# Values estimated by a neural network for known or invented materials (not simulated directly)

Formula & Functional & Remark & n-type Schottky barrier height [eV] \\
\hline
Ni(111) contact on MgTe(10-10) & ML-r2SCAN+rVV10 with HSE06 band edges & this method failed a lab check & 1.51 \\
V2AlC(0001) contact on rhombohedral MoS2(0001) & ML-r2SCAN+rVV10 with HSE06 band edges & this method failed a lab check & 0.62 \\
ZrN(100) contact on InS(010) & ML-r2SCAN+rVV10 with HSE06 band edges & this method failed a lab check & 0.79 \\
LuMg(100) contact on Sc2O3(110) & ML-r2SCAN+rVV10 with HSE06 band edges & this method failed a lab check & 0.89 \\
FePd(001) contact on TaBO4(110) & ML-r2SCAN+rVV10 with HSE06 band edges & this method failed a lab check & 1.01 \\
Fm-3m Ag(110) on F-43m BN(111)B & ML-r2SCAN+rVV10 with HSE06 band edges & this method failed a lab check & 3.88 \\
Fm-3m Au(111) on I-42d AgAlSe2(110) & ML-r2SCAN+rVV10 with HSE06 band edges & this method failed a lab check & 1.00 \\
SrGa4(101) contact on Ba3MgNb2O9(10-12), coincidence cell 2 & ML-r2SCAN+rVV10 with HSE06 band edges & this method failed a lab check & 0.22 \\
I41/amd Sn(110) on Fm-3m PbS(111) & ML-r2SCAN+rVV10 with HSE06 band edges & this method failed a lab check & 0.27 \\
Al(111) contact on SrP(10-10) & ML-r2SCAN+rVV10 with HSE06 band edges & this method failed a lab check & 0.28 \\
TiW(100) [bcc (100)] contact on TiO2(101) (I4_1/amd) & ML-r2SCAN+rVV10 with HSE06 band edges & this method failed a lab check & 0.15 \\
P-3m1 Ti2O(10-10) on Ia-3 Gd2O3(110) & ML-r2SCAN+rVV10 with HSE06 band edges & this method failed a lab check; 4f levels left out & 0.94 \\
P-3m1 HfTe2(0001) on P21/m HfSe3(001) & ML-r2SCAN+rVV10 with HSE06 band edges & this method failed a lab check & 0.31 \\
HoMg(111) contact on CaO(100) & ML-r2SCAN+rVV10 with HSE06 band edges & this method failed a lab check; 4f levels left out & 0.74 \\
FeRh(100) contact on CaF2(110) & ML-r2SCAN+rVV10 with HSE06 band edges & this method failed a lab check & 3.06 \\
P63/mmc C(0001) on Pnnm RuP2(101) & ML-r2SCAN+rVV10 with HSE06 band edges & this method failed a lab check & 0.46 \\